1. amorphous Ca0.7Tm0.3O0.99Nd0.11 on Ge: ML-r²SCAN with hybrid band edges (remark: a learned potential made the glass; this method failed a lab check; 4f levels left out) ΔEc (Ca0.7Tm0.3O0.99Nd0.11 relative to Ge) 2.06 eV
2. amorphous Al0.7Lu0.3O1.5 in contact with GaN: ML-r²SCAN with hybrid band edges (remark: a learned potential made the glass; this method failed a lab check) ΔEc (Al0.7Lu0.3O1.5 relative to GaN) 2.17 eV
3. amorphous Ti0.8Hf0.2O2 on monolayer WS2: ML-r²SCAN with hybrid band edges (remark: a learned potential made the glass; this method failed a lab check) ΔEc (Ti0.8Hf0.2O2 relative to WS2) 0.21 eV
4. amorphous Ba0.5Nb0.5O1.27N0.32 in contact with GaSb: ML-r²SCAN with hybrid band edges (remark: a learned potential made the glass; this method failed a lab check) ΔEc (Ba0.5Nb0.5O1.27N0.32 relative to GaSb) 1.64 eV
5. amorphous Al0.6Zn0.4O1.3 in contact with GaP: ML-r²SCAN with hybrid band edges (remark: a learned potential made the glass; this method failed a lab check) ΔEc (Al0.6Zn0.4O1.3 relative to GaP) 0.62 eV
6. amorphous Si0.7Y0.3O1.85 in contact with InAlAs2: ML-r²SCAN with hybrid band edges (remark: a learned potential made the glass; this method failed a lab check) ΔEc (Si0.7Y0.3O1.85 relative to InAlAs2) 2.74 eV
7. amorphous Nb0.6Si0.4O1.4N0.6 in contact with InP: ML-r²SCAN with hybrid band edges (remark: a learned potential made the glass; this method failed a lab check) ΔEc (Nb0.6Si0.4O1.4N0.6 relative to InP) 1.33 eV
8. amorphous B0.9Ga0.1O1.5 in contact with 4H-SiC: ML-r²SCAN with hybrid band edges (remark: a learned potential made the glass; this method failed a lab check) ΔEc (B0.9Ga0.1O1.5 relative to 4H-SiC) 2.95 eV
9. amorphous Be0.8Ti0.2O1.03N0.11 in contact with 4H-SiC: ML-r²SCAN with hybrid band edges (remark: a learned potential made the glass; this method failed a lab check) ΔEc (Be0.8Ti0.2O1.03N0.11 relative to 4H-SiC) 0.31 eV
10. amorphous Be0.7Y0.3O1.15 in contact with Si: ML-r²SCAN with hybrid band edges (remark: a learned potential made the glass; this method failed a lab check) ΔEc (Be0.7Y0.3O1.15 relative to Si) 2.31 eV
11. amorphous Si2Ta2O9 in contact with 1L MoSe2: ML-r²SCAN with hybrid band edges (remark: a learned potential made the glass; this method failed a lab check) ΔEc (Si2Ta2O9 relative to MoSe2) 0.94 eV
12. amorphous Ge0.8Sb0.2O2.1 in contact with Ga2AsP: ML-r²SCAN with hybrid band edges (remark: a learned potential made the glass; this method failed a lab check) ΔEc (Ge0.8Sb0.2O2.1 relative to Ga2AsP) 0.13 eV
13. amorphous Ta0.6Ge0.4O2.3 in contact with 1L WS2: ML-r²SCAN with hybrid band edges (remark: a learned potential made the glass; this method failed a lab check) ΔEc (Ta0.6Ge0.4O2.3 relative to WS2) 0.85 eV
14. amorphous Zn0.9Sc0.1O1.05 in contact with GaN: ML-r²SCAN with hybrid band edges (remark: a learned potential made the glass; this method failed a lab check) ΔEc (Zn0.9Sc0.1O1.05 relative to GaN) -0.50 eV
15. amorphous Al0.9Ta0.1O1.6 in contact with 1L WSe2: ML-r²SCAN with hybrid band edges (remark: a learned potential made the glass; this method failed a lab check) ΔEc (Al0.9Ta0.1O1.6 relative to WSe2) 1.41 eV
16. amorphous Si0.8Hf0.2O1.22N0.52 in contact with GaN: ML-r²SCAN with hybrid band edges (remark: a learned potential made the glass; this method failed a lab check) ΔEc (Si0.8Hf0.2O1.22N0.52 relative to GaN) 2.89 eV